The following values are all machine-learning estimates of the named functional's results, rather than calculations or measurements. Some random noise has been added.

Going by estimated HSE06, the pair binding energy (positive = bound) for neutral defects for Be on Si's site next to Cr on Si's site in diamond cubic Si (Fd-3m) should be 0.76 eV.
Estimated r2SCAN puts the relaxed film-substrate work of separation for Ca(111) on Sc2O3(110) with H impurities at 7.3e14 cm⁻² where the two meet (remark: not checked against measurements) at 1.4 J m-2.
Note on interstitial Ag attached to a single C2V defect in diamond cubic silicon (Fd-3m): neutral-interstitial binding energy with estimated HSE06 is 4.37 eV.
Here the segregation energy (negative when the best interface site is more stable than a site inside the semiconductor) for the Nb_i defect at the plane of contact between a-HfSiO4 and Si(001) (remark: an idealized interface; a learned potential made the glass) is given by estimated r2SCAN as 0.49 eV.
Estimated interfacial work of separation for the Re(0001)/TiC(110) interface after the addition of Al impurities at 9.1e14 cm⁻² (remark: this method has passed no lab check, and failed one on pairs that react) (estimated r2SCAN+rVV10): 3.7 J m-2.
For a film of Pd(001) on MoC(10-10) with 1/3 ML of Si at the interface (remark: this method has passed no lab check, and failed one on pairs that react), the relaxed work of separation (cost per unit area of detaching the film, with the impurity on the more favourable face) expected from estimated r2SCAN+rVV10 is about 2.9 J m-2.
Estimated interstitial trapping energy (energy before capture minus energy after, neutral charge states throughout) for a cluster of one Si substituted next to a vacancy in α-Ge after capturing F at an interstitial site (estimated HSE06): 3.28 eV.
The estimated HSE06 number for the binding energy (neutral pair from neutral constituents, isolated defects minus complex) of a vacancy of O next to interstitial O in rutile GeO2 (P42/mnm) is 7.04 eV.
For the binding energy of the complex (energy cost of separating the pair) for neutral defects of Bi on O's site next to interstitial S in rutile SnO2 (P42/mnm), estimated HSE06 yields 2.4 eV.
In estimated HSE06, the pair binding energy (neutral defects, energy cost of separating the pair) associated with interstitial Cl next to interstitial Co in C (Fd-3m) is 5.6 eV.
For the E_bind (neutral pair from neutral constituents, energy released on pairing) of the vanadium interstitial complexed with a barium atom occupying a silicon lattice site in zinc-blende SiGe (F-43m, No. 216, chemically ordered alloy), estimated HSE06 yields 2.22 eV.
For an adsorbed Zr atom immediately neighbouring an extra vanadium atom on the monolayer in single-layer MoSe2, the estimated HSE06 neutral-state binding energy is 2.1 eV.
Estimated r2SCAN puts the relaxed adhesion energy (work per area to split the interface, minimized over which surface keeps the impurity) for the RuAl(110)/Sr-terminated SrHfO3(101) boundary decorated with a sheet density of 1.1e15 Cl atoms per cm² (remark: not checked against measurements) at 0.51 J m-2.
If you need the relaxed separation work for TiN(001) on La-terminated La2SiO5(010) with N at an areal density of 5.7 nm^-2 where the two meet (remark: this method failed a lab check: a work of adhesion's change between two substrates), estimated r2SCAN+rVV10 gives about 1.3 J m-2.
